1. YCuIr5 (Pmmm), (001) surface: ML-RPBE DFT (RPBE) adsorption energy for H* -0.5 eV
2. Mg4 Ni7 Sb1 (P-3), (0001)-oriented surface: ML-r2SCAN meta-GGA ΔE_H* (r2SCAN) -0.8 eV
3. Si4PdCu (Cmmm), (131) surface: ML-RPBE NH adsorption energy (RPBE) -0.5 eV
4. Mn1 Sc1 Zn17 (R3m), (0001)-oriented surface: an ML model of the study of adsorption in HSE06+D4 (starting from r2SCAN's structures) HSE06-D4 adsorption energy of CO -1.1 eV
5. H1 Nb3 (Pm-3n), (111)-oriented surface: an ML model of the study of adsorption in HSE06+D4 (starting from r2SCAN's structures) HSE06-D4 adsorption energy of OH -2.2 eV
6. PbMoO4 (I41md), (100) surface: ML-r2SCAN meta-GGA *CO adsorption energy ΔE from r2SCAN -0.3 eV
7. Ce1 H3 Ni1 (Cmcm), (021)-oriented surface: an ML model of the study of adsorption in HSE06 (starting from r2SCAN+rVV10's structures) hybrid-DFT (HSE06) adsorption energy for *H -0.5 eV
8. Rh6 Sc1 Ti2 Zn3 (P2/m), (111)-oriented surface: an ML model of the study of adsorption in HSE06 (starting from r2SCAN's structures) hybrid-DFT (HSE06) adsorption energy for *H -0.9 eV